# Values estimated by a neural network for materials that may not exist

Crystal  Space group  Method  Valence-band spin-splitting constant [eV Å]
CsSrH2NbO3  Pnma  ML-r²SCAN+SOC  0.000